Estimates, from a fitted model

For each compound: ML-estimated total thermal conductivity [W/(cm K)]; ML-estimated bulk modulus [GPa]; ML-estimated heat of formation [eV/atom]; ML-estimated Debye temperature [kelvin]
TiNiIn: 0.055 130 -0.37 333
Be0.9Cd0.1As: 0.055 80 -0.23 410
BaGa2SnS6: 0.009 38 -1.16 251
Ru0.95Ir0.05Se2 (#205): 0.09 160 -0.56 392
LaSH: 0.031 76 -1.78 358
Ga2Ni (#70): 0.59 120 -0.34 351
BaAl2SiS6: 0.011 39 -1.50 310
CdBiSeO: 0.010 65 -0.84 187
CrNiSn: 0.061 110 -0.12 310
LaMg2MnO6: 0.035 150 -2.85 539
FeSeO3: 0.031 66 -1.21 360
CuO0.95Se0.05: 0.035 110 -0.76 305
LiYI4: 0.0067 15 -1.53 138
CuCo0.6Sn1.4S4 (#227): 0.010 75 -0.53 295
HSe3Cl13: 0.0076 9 -0.40 151
BaNa4Yb2Si2Se10: 0.010 35 -1.47 197